Properties predicted by machine learning for possibly hypothetical materials (not first-principles results).

- K2Pt(CN)4 (001) (I4/mcm, No. 140): ML-r2SCAN ionization potential 5.5 eV
- Fr6TiPbO7 (201) (C2, No. 5): ML-r2SCAN ionization potential 3.0 eV
- Pb5Bi2Se8 (P-3m1), (0001) surface: ML-r²SCAN+rVV10 ionization potential 5.9 eV
- NaLi5O3 (001) (P4/nmm, No. 129): ML-r2SCAN ionization potential 3.0 eV
- Na2PbO2 (P-1), (010) surface: ML-r2SCAN ionization potential 4.3 eV
- Rb3Gd3MgZn3Mo6O28 (311) (Pbcn, No. 60): ML-r2SCAN ionization potential 6.5 eV
- Cs3CaH5 (Immm), (013) surface: ML-r²SCAN+rVV10 ionization potential 3.5 eV
- Gd2O2Te (112) (I4/mmm, No. 139): ML-r2SCAN ionization potential 4.0 eV
- AlTa3N6 (C2/m), (100) surface: ML-r²SCAN+rVV10 ionization potential 5.5 eV
- K2PdBi2 (Cmcm), (010) surface: ML-r²SCAN+rVV10 ionization potential 2.8 eV
- Pb2ZnWO6 (Fm-3m), (210) surface: ML-r2SCAN ionization potential 6.2 eV
- C11H12O5 (01-1) (P1, No. 1): ML-r²SCAN+rVV10 ionization potential 5.6 eV